crystal & symmetry & theory & free-carrier plasma frequency [eV] \\
\hline
Sc18Cu2Si3BAu & P1 & ML-r2SCAN & 1.06 \\
La3AgAl12 & P4/mmm & ML-r2SCAN & 3.91 \\
Al3Ni2PdPt2 & Immm & ML-r2SCAN & 4.77 \\
Al$_{4}$V$_{2}$Cr & I4/mmm, No. 139 & ML-r2SCAN & 2.09 \\
Rh$_{3}$Cu$_{9}$Mg$_{26}$La & P1, No. 1 & ML-r2SCAN & 3.32 \\
PdMn2In2 & C2/c & ML-r2SCAN & 3.15 \\
Rh$_{3}$Pd$_{8}$Co$_{9}$La$_{4}$ & P222$_{1}$, No. 17 & ML-r2SCAN & 2.59 \\
Sr$_{7}$Mo & Fm-3m, No. 225 & ML-r2SCAN & 2.16 \\